Approximate values: calculated results with some random noise added.

Here the (2-/3-) charge transition level below the CBM for Be on B's site next to a vacancy of B in h-BN (P63/mmc) (remark: Be_B–v_B(-3) may not be converged; Be_B–v_B can rearrange into a lower defect) is given by approximate DFT-HSE06 as 1.04 eV.
In this work, the segregation energy per point defect for a (20-21) Ru GB with O solute in interstitial void 3 at the approximate DFT-r2SCAN level is about -1.60 eV.
For the highest transition state energy for dopant hopping for V_Al-mediated Sn_Al diffusion in wurtzite AlN (q=-2), the approximate DFT-r2SCAN value is about 1.21 eV.
The approximate r²SCAN+rVV10 with HSE06 band edges number for the barrier height Φ_Bp of a film of PtAl(100) on rubidium iodide (100) (remark: this method failed a lab check: a barrier's change between two metals on one substrate) is about 2.91 eV.
For a system consisting of the ZnS1−xSex (x = 0.5625)–ZnS1−xSex (x = 0.3125) heterointerface, (001) orientation, at the in-plane lattice constant of ZnS0.4375Se0.5625, the approximate HSE06 + spin-orbit coupling E_c(ZnS0.6875Se0.3125) - E_c(ZnS0.4375Se0.5625) is about 0.19 eV.
Here the energy on the N site in the fourth atomic layer of GaN relative to the main interface site for the Bi-on-N substitutional defect at the interface of In0.25Ga0.75N on (0001)-oriented GaN (areal density 2.85 × 10¹⁴ cm⁻²) is given by approximate DFT-r2SCAN as about 0.64 eV.
Within approximate DFT-r2SCAN, the E_seg (relative to bulk Si0.5Ge0.5) for Se in place of Ge or Si at the interface of Si0.5Ge0.5 on Si(111) (1.95×10¹⁴ per cm²) (remark: the alloy is an ordered stand-in) comes to -0.01 eV.
Using approximate DFT-r2SCAN, we find that the relative solute energy in bulk Si0.75Ge0.25 (solute in bulk Si taken as zero) for interstitial bromine at the interface of Si0.75Ge0.25 grown on (110)-oriented silicon (areal density 1.19 × 10¹⁴ cm⁻²) (remark: another sort of site lies lower; the alloy is an ordered stand-in) is -0.17 eV.
Approximate DFT-HSE06 puts the pair binding energy (neutral defects, energy cost of separating the pair) for the C_Si–C_Si pair in 4H-SiC (P6_3mc, #186) at about 0.1 eV.
Density functional theory with approximate r²SCAN with hybrid band edges puts the E_v(Si) - E_v(Ca0.8La0.2O1.1) for Ca0.8La0.2O1.1 on top of silicon (remark: a learned potential made the glass; this method failed its lab check) at about 2.07 eV.
We consider S_i in the a-Ti0.62(Si,Ge)0.38 layer of a contact to Si0.5Ge0.5 (site 1, coordination 4 Ti + 2 Ge + 1 Si, sample 4), for which the approximate HSE06 + spin-orbit coupling electron injection barrier shift is 0.1 eV.
For reference, the approximate DFT-HSE06 pair binding energy (B_Be^3- + V_O^2- ⇌ (B_Be-V_O)^5-, energy cost of separating the pair) for the V_O–B_Be pair in wurtzite BeO (P6_3mc, #186) (remark: B_Be–v_O(-5) can rearrange into a lower defect; B_Be–v_O(-5) is lower with its parts further apart; some electrons of B_Be–v_O(-5) may be the host's own; B_Be–v_O(-5) may not be converged; B_Be–v_O can rearrange into a lower defect) is about 0.46 eV.
We report the approximate DFT-HSE06 (0/-) charge transition level below the CBM for the Zn_Sn defect in rutile SnO2 (P4_2/mnm, #136) as 1.6 eV.
At the approximate DFT-HSE06 level, the (0/-) charge transition level above the VBM for Ge on Si's site next to a vacancy of Si in α-quartz SiO2 (P3221) (remark: Ge_Si–v_Si(-1) may not be converged; Ge_Si–v_Si can rearrange into a lower defect) is about 3.21 eV.
For reference, the approximate DFT-r2SCAN relative energy (Si site in the 3rd Si atomic layer vs. main interface site) for the Si0.75Ge0.25/Si(110) heterojunction with N on an interfacial Ge or Si site (areal density 1.19 × 10¹⁴ cm⁻²) (remark: another sort of site lies lower; the alloy is an ordered stand-in) is 0.36 eV.
